| Crystal | Symmetry | Method | Result |
|---|---|---|---|
| Al5Ni16Te8Pd35 | P-1 | ML-DFT (r2SCAN) | plasma frequency ω_p 2.46 eV |
| Y4OsBa | Pnma | ML-r2SCAN+rVV10 | bulk elastic modulus 34.0 GPa |